Estimates, from a fitted model

Summary
P63/mmc RbAlCSe5
ML-estimated c lattice parameter: 9.94 Å